Estimated by a model fitted to DFT

At the ML-estimated r2SCAN+rVV10 level, Fm-3m Ir(100) deposited on Pm-3m LaZn(110) shows a work of separation of 4.5 J/m².

At the ML-estimated r2SCAN+rVV10 level, P21/m MoTe2(001) on Pnma Ni2Ge(101) shows a work of separation of 1.1 J/m².

According to ML-estimated r2SCAN+rVV10, Ti(0001) on Si-ended Ti3SiC2(0001) (312 MAX structure) (remark: this method has passed no lab check, and failed one on pairs that react) has a work of separation of 4.7 J/m².

According to ML-estimated r2SCAN+rVV10, P6_3/mmc Mg(10-11) deposited on Pnma SrNbO3(100) has a work of separation of 1.1 J/m².

According to ML-estimated r2SCAN+rVV10, P6_3/mmc Ho(0001) deposited on I4/mmm NbGa3(101) has a work of separation of 3.2 J/m².

According to ML-estimated r2SCAN+rVV10, Li(110) on Si-ended W5Si3(110) (W5Si3 structure) (remark: this method has passed no lab check, and failed one on pairs that react) has a work of separation of 2.1 J/m².

At the ML-estimated r2SCAN+rVV10 level, P6_3/mmc MoS2(0001) deposited on I4/mmm Sr2ZnN2(110) shows a work of separation of 0.5 J/m².

According to ML-estimated r2SCAN+rVV10, I4/mcm Ni2B(211) deposited on Im-3m W(100) has a work of separation of 5.7 J/m².

At the ML-estimated r2SCAN+rVV10 level, P6_3/mcm Zr5Ge3(10-10) deposited on I4_1md NbP(001) shows a work of separation of 4.2 J/m².

At the ML-estimated r2SCAN+rVV10 level, I4/m Nb5Te4(100) deposited on Fm-3m TbAs(100) shows a work of separation of 0.4 J/m².

According to ML-estimated r2SCAN+rVV10, a film of CoAl(110) on GeO2(0001) (quartz structure) (remark: this method failed a lab check: a work of adhesion's change between two substrates) has a work of separation of 0.4 J/m².

At the ML-estimated r2SCAN+rVV10 level, Pm-3m TiTc(100) deposited on P4/mmm PdHg(101) shows a work of separation of 2.9 J/m².